monoclinic Rb2Li2NpSe4 [C2/m, monoclinic] by ML-r2SCAN+rVV10 → average volume per atom 27.3 Å3/atom
tetragonal SrTiN2 [I-42d, tetragonal] by ML-r2SCAN → average volume per atom 15.3 Å3/atom
ScNbMnRu [P4mm] by ML-r2SCAN → average volume per atom 16.5 Å3/atom
LiVAs2O7 [P21] by ML-r2SCAN+U → average volume per atom 12.6 Å3/atom